Estimated by a model fitted to DFT

{"compound": "monoclinic Ga2O3", "system": "1NN complex of P on the Ga sublattice with Ge on the Ga sublattice", "method": "ML-HSE06", "energy gain upon Ge_Ga(+1) + P_Ga(0) → Ge_Ga–P_Ga(+1) [eV]": 0.19}